Within ML-r²SCAN+rVV10 with HSE06 band edges, the point defect Cl_O in monoclinic HfMo2O8 (hafnium molybdate) (space group C2/m, #12) (remark: further charges may be stable) is found to have a (+1/0) defect level above the top of the valence band of 3.4 eV.